Values estimated by a neural network for known or invented materials (not first-principles results).

1. MgIrSn (space group F-43m): ML-r²SCAN average sound velocity 2.24 km/s